Estimated by a model fitted to DFT

ML-estimated HSE run on GaSb, Ca-for-Ga substitution neighboring Mn at an interstitial site (remark: shallow levels aren't counted) finished: transition level above valence band (0/-1) = 0.74 eV